# Output of a DFT surrogate for known or invented materials

the Si(110)–Pt₃In interface, with interfacial Ba was studied in ML-r2SCAN with HSE06 band edges (remark: this method failed a lab check), where its n-type SBH equals 0.64 eV.